Output of a DFT surrogate for known or invented materials:

We ran ML-r²SCAN+rVV10 on a film of cubic TiNiSn(110) on cubic TiCoSb(110) and found that its dipole-induced potential shift at the interface is 0.31 eV.
When a film of rhombohedral InSe(0001) on tetragonal CdAs$_2$(100) is calculated with ML-r²SCAN+rVV10, the dipole-induced potential shift at the interface is -0.02 eV.
When a film of hexagonal LaSeF(0001) on tetragonal MnO$_2$(100) is calculated with ML-r²SCAN+rVV10, the dipole-induced potential shift at the interface is -2.14 eV.
We ran ML-r²SCAN+rVV10 on Cmc21 Y3GaO6(110) on R-3m RbTmO2(0001) and found that its dipole-induced potential shift at the interface is 0.71 eV.
We ran ML-r²SCAN+rVV10 on a film of cubic YB$_6$(110) on cubic BAs(111)B and found that its dipole-induced potential shift at the interface is -0.18 eV.
We ran ML-r²SCAN+rVV10 on a film of hexagonal NbN(10-10) on hexagonal WS$_2$(0001) and found that its dipole-induced potential shift at the interface is 0.23 eV.
We ran ML-r²SCAN+rVV10 on a film of rhombohedral NaNO$_3$(10-14) on hexagonal MoTe$_2$(0001) and found that its dipole-induced potential shift at the interface is 0.00 eV.
We ran ML-r²SCAN+rVV10 on a film of zircon-type TaBO$_4$(100) on trigonal AlPO$_4$(0001) and found that its dipole-induced potential shift at the interface is -1.20 eV.
We ran ML-r²SCAN+rVV10 on a film of rhombohedral NaLuS$_2$(0001) on chalcopyrite CaGeN$_2$(110) and found that its dipole-induced potential shift at the interface is -1.55 eV.
When R-3m Bi(01-12) on P-4m2 AlGaAs2(100) [zincblende (110)] is calculated with ML-r²SCAN+rVV10, the dipole-induced potential shift at the interface is -0.67 eV.
When a film of high-temperature BaSiO$_3$(001) on rhombohedral MgPSe$_3$(0001) is calculated with ML-r²SCAN+rVV10, the dipole-induced potential shift at the interface is -0.08 eV.
When Fm-3m SrS(100) on Fm-3m NaI(110), fit 3 is calculated with ML-r²SCAN+rVV10, the dipole-induced potential shift at the interface is -0.61 eV.